{"compound": "LaSc0.75In0.25O3/BiAl0.25Y0.75O3 on KTa0.25Nb0.75O3(001)", "method": "an ML model of a dielectric-dependent hybrid + spin-orbit coupling", "remark": "this method failed a lab check", "band offset VBM(first layer) − VBM(second layer) [eV]": -1.04}
{"compound": "β-Al1.25In0.25Ga0.5O3–β-(Al0.25Ga0.75)2O3 heterointerface, (−201) orientation, at the in-plane lattice constant of β-Al0.25Ga1.75O3", "method": "an ML model of a dielectric-dependent hybrid + spin-orbit coupling", "remark": "this method failed a lab check", "band offset VBM(first layer) − VBM(second layer) [eV]": -0.07}
{"compound": "La0.5Y0.5ScO3/CaHfO3 on BaTiO3(001)", "method": "an ML model of a dielectric-dependent hybrid + spin-orbit coupling", "remark": "this method failed a lab check", "band offset VBM(first layer) − VBM(second layer) [eV]": 0.51}
{"compound": "β-AlIn0.5Ga0.5O3–β-(In0.25Ga0.75)2O3 heterointerface, (010) orientation, at the in-plane lattice constant of β-Ga2O3", "method": "an ML model of a dielectric-dependent hybrid + spin-orbit coupling", "remark": "this method failed a lab check", "band offset VBM(first layer) − VBM(second layer) [eV]": -0.09}
{"compound": "NaNbO3–Ba0.5Ca0.5TiO3 heterointerface, (001) orientation, at the in-plane lattice constant of BaTiO3", "method": "an ML model of a dielectric-dependent hybrid + spin-orbit coupling", "remark": "this method failed a lab check", "band offset VBM(first layer) − VBM(second layer) [eV]": -0.09}
{"compound": "BaHf0.5Ti0.5O3–LaScO3 heterointerface, (001) orientation, at the in-plane lattice constant of BaHf0.25Ti0.75O3", "method": "an ML model of a dielectric-dependent hybrid + spin-orbit coupling", "remark": "this method failed a lab check", "band offset VBM(first layer) − VBM(second layer) [eV]": -0.07}
{"compound": "β-AlGaO3/β-Al0.75Ga1.25O3 on β-Al1.25In0.5Ga0.25O3(001)", "method": "an ML model of a dielectric-dependent hybrid + spin-orbit coupling", "remark": "this method failed a lab check", "band offset VBM(first layer) − VBM(second layer) [eV]": -0.06}
{"compound": "KNbO3–Y0.5Bi0.5Ga0.75Lu0.25O3 heterointerface, (001) orientation, at the in-plane lattice constant of SrTiO3", "method": "an ML model of a dielectric-dependent hybrid + spin-orbit coupling", "remark": "this method failed a lab check", "band offset VBM(first layer) − VBM(second layer) [eV]": -1.05}
{"compound": "Sr0.5Ca0.5SnO3–Y0.5Bi0.5ScO3 heterointerface, (001) orientation, at the in-plane lattice constant of NdScO3", "method": "an ML model of a dielectric-dependent hybrid + spin-orbit coupling", "remark": "this method failed a lab check", "band offset VBM(first layer) − VBM(second layer) [eV]": -1.70}
{"compound": "LaGaO3/K0.5Ag0.5NbO3 on Ba0.5Pb0.5TiO3(001)", "method": "an ML model of a dielectric-dependent hybrid + spin-orbit coupling", "remark": "this method failed a lab check", "band offset VBM(first layer) − VBM(second layer) [eV]": -0.43}
{"compound": "β-(Al0.75In0.25)2O3–β-AlIn0.25Ga0.75O3 heterointerface, (001) orientation, at the in-plane lattice constant of β-Al1.5In0.25Ga0.25O3", "method": "an ML model of a dielectric-dependent hybrid + spin-orbit coupling", "remark": "this method failed a lab check", "band offset VBM(first layer) − VBM(second layer) [eV]": -0.08}
{"compound": "β-Al1.25In0.5Ga0.25O3–β-Al0.75In0.5Ga0.75O3 heterointerface, (001) orientation, at the in-plane lattice constant of β-Ga2O3", "method": "an ML model of a dielectric-dependent hybrid + spin-orbit coupling", "remark": "this method failed a lab check", "band offset VBM(first layer) − VBM(second layer) [eV]": -0.23}
{"compound": "β-Al1.25Ga0.75O3/β-Ga2O3 on β-Al1.25In0.5Ga0.25O3(010)", "method": "an ML model of a dielectric-dependent hybrid + spin-orbit coupling", "remark": "this method failed a lab check", "band offset VBM(first layer) − VBM(second layer) [eV]": -0.08}
{"compound": "SrZrO3–La0.5Y0.5ScO3 heterointerface, (001) orientation, at the in-plane lattice constant of SrZr0.75Ge0.25O3", "method": "an ML model of a dielectric-dependent hybrid + spin-orbit coupling", "remark": "this method failed a lab check", "band offset VBM(first layer) − VBM(second layer) [eV]": -0.56}
{"compound": "β-Al0.5In0.25Ga1.25O3–β-(Al0.25Ga0.75)2O3 heterointerface, (010) orientation, at the in-plane lattice constant of β-Al0.5Ga1.5O3", "method": "an ML model of a dielectric-dependent hybrid + spin-orbit coupling", "remark": "this method failed a lab check", "band offset VBM(first layer) − VBM(second layer) [eV]": 0.06}
{"compound": "LaInO3–La0.5Bi0.5InO3 heterointerface, (001) orientation, at the in-plane lattice constant of NdGaO3", "method": "an ML model of a dielectric-dependent hybrid + spin-orbit coupling", "remark": "this method failed a lab check", "band offset VBM(first layer) − VBM(second layer) [eV]": -0.56}